Output of a DFT surrogate for possibly hypothetical materials:

At the ML-r²SCAN+rVV10 level, amorphous Si0.68Al0.26B0.06O0.808N0.688 (remark: a learned potential made the glass) shows a formation energy of -2.04 eV/atom.
At the ML-DFT (r2SCAN) level, a dilute Zr dopant in Mn in I-43m shows a heat of solution from its element of -0.18 eV.
According to ML-r²SCAN+rVV10, K8OBr3Cl3 in R-3m has a mean electron mass of 0.49 m_e.
According to ML-r²SCAN with HSE06's shift, amorphous 85.7PbO-14.3P2O5 (mol%) (remark: a learned potential made the glass; this method failed a lab check) has an estimated Tauc gap of 3.31 eV.
According to ML-DFT (r2SCAN), CsIn(TeO3)BrCl in P21/c has an estimated band gap of 3.89 eV.
At the ML-r²SCAN with HSE06 band edges level, a titanium diantimonide contact to boron phosphide (001) (remark: this method failed a lab check) shows an electron barrier of 0.94 eV.
According to ML-DFT (r2SCAN), NiTeO4(110) in Cmmm has a surface energy of 1.02 J/m2.
According to an ML model of a learned potential, amorphous Si20As80 has a density of 4.08 g/cm³.
At the ML-DFT (r2SCAN) level, PtCoO2 on α-Ga2O3(11-20) shows an interface energy of 0.22 J/m².
At the ML-r²SCAN+rVV10 level, LaMg3InAs4 in P-42m shows a mean electron mass of 0.41 m_e.
At the ML-DFT (r2SCAN) level, amorphous 54Ta2O5-43P2O5-3K2O (mol%) (remark: a learned potential made the glass) shows a static dielectric constant of 11.6.
At the ML-r²SCAN+rVV10 with HSE06 band edges level, potassium auride oxide (100) covered by PtGeSe(010), coincidence cell 2 shows a valence offset (film less substrate) of -0.18 eV.
At the ML-DFT (r2SCAN) level, the (0001) surface of CsSnP in P63mc shows a surface energy of 0.31 J/m2.
According to ML-r²SCAN+rVV10 with HSE06 band edges, Fm-3m ScS(100) on P63/m Si3N4(0001) (remark: this method failed a lab check) has an electron barrier of 3.70 eV.
According to ML-hybrid DFT (HSE06), Na2Ag4P6O18·2H2O(100) in P-1 (from the bulk band edges) has an ionization energy of 7.05 eV.
According to ML-r²SCAN+rVV10 with HSE06 band edges, lanthanum(001) deposited on barium fluoride (110) has an electron barrier of 1.63 eV.
At the ML-DFT (r2SCAN) level, C17H16N4 in Pc (300 K) shows an isotopically pure lattice thermal conductivity of 1.41 W/(m K).
At the ML-r²SCAN+rVV10 level, Na3B4SbAs6 in P-43m shows an estimated band gap of 1.23 eV.
At the ML-DFT (r2SCAN) level, hilgenstockite (Ca4O(PO4)2) shows a static permittivity of 9.8.
At the ML-r²SCAN+rVV10 with HSE06 band edges level, iridium(001) deposited on tellurium dioxide (101) shows an electron barrier of 2.12 eV.
At the ML-DFT (r2SCAN) level, ordered Ba0.5Ca0.5TiO3 in Fm-3m shows a shear modulus of 113 GPa.
According to ML-DFT (r2SCAN), Y5PdAl4 in P4/mmm has an estimated band gap of 0.00 eV.
At the ML-DFT (r2SCAN) level, a pair of Ga_Si and Si_Ga antisite defects in Sr3Ga3AsSi2O14 in P321 (charge: 0) shows an energy to exchange two nearby atoms of 1.07 eV.
At the ML-DFT (r2SCAN) level, Lu8Cu9Sb2PbF60 in I-4 shows an energy of formation of -2.93 eV/atom.